# Approximate values from a learned model for known or invented materials

ML-r2SCAN+rVV10 with HSE06 band edges run on interface between Os(0001) and Ti-terminated CaTiO3(010) (orthorhombic perovskite structure) finished: n-SBH = 0.7 eV
ML-r2SCAN+rVV10 with HSE06 band edges run on In(101) on AlF3(10−10) (rhombohedral trifluoride structure) finished: n-SBH = 1.7 eV
ML-r2SCAN+rVV10 with HSE06 band edges run on interface between CuAu(101) and SrHfO3(001) (orthorhombic perovskite structure) finished: n-SBH = 2.5 eV
ML-r2SCAN+rVV10 with HSE06 band edges run on interface between Be(0001) and LiF(001) (rock salt structure) finished: n-SBH = 6.7 eV
ML-r2SCAN+rVV10 with HSE06 band edges run on interface between Nb(110) and In2O3(0001) (corundum structure) finished: n-SBH = -0.7 eV
ML-r2SCAN+rVV10 with HSE06 band edges run on interface between Cu(001) and MgCO3(10−14) (calcite structure) finished: n-SBH = 2.5 eV
ML-r2SCAN+rVV10 with HSE06 band edges run on TiN(001) on B2O3(01−11) (trigonal boria structure) finished: n-SBH = 1.9 eV
ML-r2SCAN+rVV10 with HSE06 band edges run on interface between Au(111) and LaScO3(100) (orthorhombic perovskite structure) finished: n-SBH = 3.2 eV
ML-r2SCAN+rVV10 with HSE06 band edges run on interface between K(110) and Li2O(111) (antifluorite structure) finished: n-SBH = 3.5 eV
ML-r2SCAN+rVV10 with HSE06 band edges run on Rh(001) on PbF2(111) (fluorite structure) finished: n-SBH = 2.8 eV
ML-r2SCAN+rVV10 with HSE06 band edges run on interface between Ta(110) and Sr-terminated SrHfO3(010) (orthorhombic perovskite structure) finished: n-SBH = 1.2 eV
ML-r2SCAN+rVV10 with HSE06 band edges run on interface between Ca(001) and Ta2O5(100) (B-type pentoxide structure) finished: n-SBH = 0.4 eV